Approximate values: calculated results with some random noise added.

For Sc on Hf's site next to interstitial H in monoclinic HfO2 (P21/c), the transition level ε(0/+) measured from the VBM expected from approximate HSE06 hybrid DFT is about 0.15 eV.
For the VBO (first layer − the second layer) of the gallium phosphide/Al0.4375Ga0.5625P interface, coherently strained to (001)-oriented GaP, approximate HSE06 with spin–orbit coupling yields 0.17 eV.
Evaluating the lowest obtained energy ΔE_min at 4.5 Å defect spacing and charge -1, measured from the closest-pair configuration for a cadmium–scandium defect pair (Cd_Ga–Sc_Ga) in wurtzite GaN (P6_3mc, #186) with approximate r2SCAN meta-GGA gives -0.09 eV.
Density functional theory with approximate HSE06 with spin–orbit coupling (Ansatz) puts the electron barrier height shift for Ga for Ge in plane 3 (site 5, with 2 Ge and 2 Si as neighbours) at a contact of amorphous Ti0.50(Si,Ge)0.50 on Si0.5Ge0.5, wide sample 7 at about 0.17 eV.
According to approximate r²SCAN+rVV10 with HSE06 band edges, the VBO (film − the substrate) for Pnnm OsAs2(010) on Ima2 Ca2Al2O5(110) equals about 0.6 eV.
For a zinc–vacancy defect pair (Zn_Si–v_Si) in diamond cubic Si (Fd-3m, #227), the approximate HSE06 hybrid DFT transition level ε(2-/-) measured down from the CBM is about -0.23 eV.
We report the approximate HSE06 hybrid DFT complex binding energy (positive if bound) for neutral pair from neutral constituents for a carbon–yttrium defect pair (C_O–Y_Hf) in ordered Hf0.5Zr0.5O2 (Pc, #7, ordered arrangement of the alloy atoms) as 3.0 eV.
Property: upper bound to the energy barrier for 2D migration in the (0 0 1) plane; system: Br migration by the interstitial mechanism in InGaZnO4 (P2/m, ordered crystalline, charge -1) (remark: r2SCAN's barrier changed by -0.40 eV from the smaller supercell to the larger, so it may not be converged in the cell's size; In r2SCAN another form that isn't compact lies up to 0.2 eV below the one that the barrier counts from); approximate r2SCAN meta-GGA value: about 1.3 eV.
The VBO (film − the substrate) that approximate r²SCAN+rVV10 with HSE06 band edges assigns to rhombohedral molybdenum disulfide (0001)/tetragonal germanium dioxide (110) is about 3.33 eV.
In this work, the E_seg (relative to bulk In0.5Ga0.5P) for Te in place of As or P at the interface of In0.5Ga0.5P on GaAs(001) (0.78×10¹⁴ per cm²) at the approximate r2SCAN meta-GGA level is -0.05 eV.
The three-dimensional migration energy for migration of the hafnium interstitial in Si (Fd-3m, #227, diamond-cubic, 1+ charge state, unpaired electrons: 3) (remark: If the spin changes on the way, to 1 unpaired electrons, the barrier in r2SCAN could be as low as 2.18 eV; If the spin changes on the way, to 1 unpaired electrons, the barrier in HSE06 could be as low as 2.21 eV), according to approximate r2SCAN meta-GGA, is about 2.09 eV.
